All values below are estimates from a machine-learned model of what the named method would give, not calculations or measurements. Some random noise has been added.

With ML-predicted HSE06, the neutral-pair binding energy (positive when the pair is more stable than its separate neutral parts) for the C_Mo substitutional defect directly beside a single Mn atom replacing Mo in monolayer MoSe2 is about 1.0 eV.
With the ML-predicted HSE06 functional, the association energy (energy released on pairing, with all species neutral) for a complex of Si occupying one Ga site and Sn occupying one In site at nearest-neighbour separation in crystalline InGaZnO4, with Ga and Zn ordered in rows works out to about -0.3 eV.
Result for zinc-blende GaAs containing N substituting for As and a single N interstitial as nearest neighbours (remark: all defects neutral), ML-predicted HSE06 level, pair binding energy: 1.4 eV.
Next is As on the Cu sublattice immediately neighbouring the Cu vacancy in Cu2O (remark: all defects neutral), where ML-predicted HSE06 puts the binding energy at 2.3 eV.
Here the neutral-state binding energy for the O interstitial paired with one S atom in an interstitial position at nearest-neighbour distance in BN (P63/mmc) is given by ML-predicted HSE06 as 2.6 eV.
Modelling the first-neighbour pair formed by vanadium occupying one Zn site and one Ga atom in place of a host Zn atom in wurtzite ZnO with ML-predicted HSE06, one finds that the binding energy (separated minus paired, all defects neutral) is 0.61 eV.
ML-predicted HSE06 predicts the pair stabilization energy (energy saved by combining two neutral defects into a neutral complex) for Cr on the Mo sublattice and a single H interstitial on neighbouring sites in bulk 2H-MoS2 to be 0.89 eV.
ML-predicted HSE06 | ZnO (P63mc) with the Zn vacancy sitting right next to the Be-on-Zn substitution (remark: all defects neutral) | binding energy | about 0.8 eV
For reference, the ML-predicted HSE06 binding energy (drop in energy from two distant neutral defects to one neutral pair) for a complex of Zr at a site normally held by Mo and B occupying one Mo site at nearest-neighbour separation in bulk 2H-MoS2 is about 0.5 eV.
Next is the Cd-on-Ga substitution immediately neighbouring P substituting for N in GaN (P63mc), where ML-predicted HSE06 puts the neutral complex binding energy at 0.4 eV.
ML-predicted HSE06 predicts the binding energy (neutral pair relative to its separate neutral parts, positive if bound) for Te occupying one O site and N substituting for O on neighbouring sites in SnO to be about 0.27 eV.
Going by ML-predicted HSE06, the binding energy for the 1NN complex of one Br atom in place of a host O atom with the Si_O substitutional defect in BeO (P63mc) (remark: all defects neutral) should be 3.8 eV.
Within ML-predicted HSE06, the neutral binding energy (referenced to the two isolated neutral defects, positive if pairing is favoured) for the first-neighbour pair formed by an interstitial Ti atom and Au at an interstitial site in CaF2 (Fm-3m) comes to 3.3 eV.
For the nearest-neighbour configuration of one Cl atom in an interstitial position and a single Se atom replacing O in bixbyite In2O3, the neutral binding energy (referenced to the two isolated neutral defects, positive if pairing is favoured) expected from ML-predicted HSE06 is 1.3 eV.
The table lists the ML-predicted HSE06 pairwise binding energy for one Se atom in place of a host Te atom next to Cl on the Te sublattice in ZnTe (remark: all defects neutral) as 0.2 eV.
Checked the ML-predicted HSE06 pair binding strength (energy by which the neutral pair lies below its separate neutral constituents) for the Ti interstitial and one Sc atom in place of a host Zn atom side by side in InGaZnO4 and got -0.6 eV.
